{"formula": "Y3RuZn2", "sg": "P4/mmm", "xc": "ML-DFT (r2SCAN)", "maximum Drude plasma frequency [eV]": 4.57}